Neural-network predictions for materials that may not exist (not simulated directly):

When a neutral N monovacancy (VN) in SnMoN2 (P63/mmc) (N-rich limit) is calculated with ML-r2SCAN, the defect formation energy is 1.27 eV.

When a neutral Rh monovacancy (VRh) in CoRhGe2 (P21/c) (Rh-rich limit) is calculated with ML-r2SCAN, the defect formation energy is 1.93 eV.

When a neutral O vacancy in Ca2TiHfO6 (P21) (O-rich) is calculated with ML-r2SCAN, the defect formation energy is 6.53 eV.

When a neutral Cu vacancy in ScCu4Ag (F-43m) (Cu-rich) is calculated with ML-r2SCAN, the defect formation energy is 1.20 eV.

We ran ML-r2SCAN on a neutral F monovacancy (VF) in boron trifluoride (P63/m) (F-rich limit) and found that its defect formation energy is 6.41 eV.

When a neutral Cr monovacancy (VCr) in Cs2NaCrAs2 (F222) (Cr-rich limit) is calculated with ML-r2SCAN+rVV10, the defect formation energy is 1.09 eV.

When a neutral N monovacancy (VN) in Sr6P2NS (P21/c) (N-rich limit) is calculated with ML-r2SCAN, the defect formation energy is 2.44 eV.

We ran ML-r2SCAN on a neutral Ga monovacancy (VGa) in Ti4Ga2Fe4Ni5Ir5 (Cm) (Ga-rich limit) and found that its defect formation energy is 2.37 eV.

When a neutral Bi monovacancy (VBi) in Sn2Bi2Se6 (P21/c) (Bi-rich limit) is calculated with ML-r2SCAN, the defect formation energy is 1.55 eV.

We ran ML-r2SCAN on a neutral O vacancy in BaGa9TePbO18 (P-3) (O-rich) and found that its defect formation energy is 2.49 eV.

We ran ML-r2SCAN on a neutral Ir monovacancy (VIr) in Ca2PtIr3Al4 (P-4m2) (Ir-rich limit) and found that its defect formation energy is 1.66 eV.

When a neutral Cr monovacancy (VCr) in Tm3CrSi3 (C2/m) (Cr-rich limit) is calculated with ML-r2SCAN, the defect formation energy is 1.41 eV.